# Properties predicted by machine learning for possibly hypothetical materials (not simulated directly)

[ML-r2SCAN] NaLiAs2S4 (Cc): hole effective mass = 1.50 m_0
[ML-r²SCAN+rVV10] SiGe₂Te₃Pb₂Se₃ (P2₁/c): hole effective mass = 0.61 m_0
[ML-r²SCAN+rVV10] BaLaBr₅ (C2/c): hole effective mass = 1.57 m_0
[ML-r²SCAN+rVV10] Eu₂SiSe₄ (P4̄m2): hole effective mass = 20.7 m_0
[ML-r2SCAN] Ta₂O₃(TeO₃)₂ (P2₁/c): hole effective mass = 4.5 m_0
[ML-r2SCAN] Ag₂Sb₂SnS₆ (C2/m): hole effective mass = 0.48 m_0
[ML-r2SCAN] Be4O(PO4)2 (Imma): hole effective mass = 4.3 m_0
[ML-r2SCAN] Si₂BP (Pna2₁): hole effective mass = 0.38 m_0
[ML-r2SCAN] PuO(SiO₃) (P6₃/mmc): hole effective mass = 5.8 m_0
[ML-r2SCAN] Rb₆SrF₈ (Fm3̄m): hole effective mass = 8.9 m_0
[ML-r²SCAN+U] SnNi(SeO3)2 (Pnma): hole effective mass = 2.95 m_0
[ML-r²SCAN+rVV10] C₁₃H₁₅N₃S (Cc): hole effective mass = 10.4 m_0
[ML-r²SCAN+rVV10] Sr₈As₃PBr₄ (R3̄m): hole effective mass = 3.00 m_0
[ML-r²SCAN+U] NaMg₂TiF₈ (Cmmm): hole effective mass = 42 m_0
[ML-r2SCAN] ClAsF4 (P21/c): hole effective mass = 18.5 m_0
[ML-r²SCAN+rVV10] CuZrSbO₅ (Cc): hole effective mass = 7.1 m_0
[ML-r2SCAN] CaIn2TiO6 (C2): hole effective mass = 4.3 m_0
[ML-r²SCAN+rVV10] C13H12ClN3O3 (Cc): hole effective mass = 10.3 m_0
[ML-r²SCAN+rVV10] Mn₂GaCrS₄ (P2₁/m): hole effective mass = 1.79 m_0
[ML-r²SCAN, averaged at 300 K, over all directions] MgCdO₂ (Pna2₁): ⟨mh*⟩ = 2.74 m_0
[ML-r²SCAN+rVV10] Cs₄H₂IF (Imma): hole effective mass = 4.6 m_0
[ML-r²SCAN+rVV10] CdMgSe₂ (P4̄m2): hole effective mass = 0.95 m_0
[ML-r²SCAN+rVV10] ScInHfS₅ (C2/c): hole effective mass = 0.99 m_0
[ML-r2SCAN] La₃CuGeS₇ (P6₃): hole effective mass = 1.70 m_0